Machine-learning estimates, not calculations

When the ZnF2(100) (P4_2/mnm)/Cu3VSe4(110) (P-43m) interface is calculated with ML-r2SCAN+rVV10, the work of separation is 0.58 J m⁻².
When a Cu(111) coating on TaB(101) is calculated with ML-r2SCAN+rVV10 (remark: this method has passed no lab check, and failed one on pairs that react), the work of separation is 3.3 J m⁻².
We ran ML-r2SCAN+rVV10 on the Ru(10-10) (P6_3/mmc)/Rb2PtCl6(111) (Fm-3m) interface (remark: this method failed a lab check: work of separation) and found that its work of separation is 1.07 J m⁻².
When the AgScO2(01-12) (R-3m)/SnO2(100) (P4_2/mnm) interface is calculated with ML-r2SCAN+rVV10, the work of separation is 1.26 J m⁻².
We ran ML-r2SCAN+rVV10 on the Nb(100) (Im-3m)/HfSi(110) (Pnma) interface and found that its work of separation is 3.59 J m⁻².
We ran ML-r2SCAN+rVV10 on Pm-3m FeRh(100) on Cmcm CaTi2O4(001) and found that its work of separation is 2.64 J m⁻².
We ran ML-r2SCAN+rVV10 on the WC(10-10) (P-6m2)/Ir3Ge7(100) (Im-3m) interface and found that its work of separation is 3.02 J m⁻².
When P6/mmm LaZn5(10-10) on Cmc21 Bi2GeO5(110) is calculated with ML-r2SCAN+rVV10 (remark: this method failed a lab check: work of separation), the work of separation is 2.35 J m⁻².
We ran ML-r2SCAN+rVV10 on the CuAl2(101) (I4/mcm)/VB(010) (Cmcm) interface and found that its work of separation is 4.02 J m⁻².
We ran ML-r2SCAN+rVV10 on Pt(001) on YF3(010) (β-YF3 structure) (remark: this method failed a lab check: a work of adhesion's change between two substrates) and found that its work of separation is 0.45 J m⁻².
We ran ML-r2SCAN+rVV10 on the CoSn2(101) (I4/mcm)/Li2ZrF6(20-21) (P-31m) interface (remark: this method failed a lab check: work of separation) and found that its work of separation is 0.18 J m⁻².
When the TiRu(100) (Pm-3m)/SrMg(100) (Pm-3m) interface is calculated with ML-r2SCAN+rVV10, the work of separation is 3.24 J m⁻².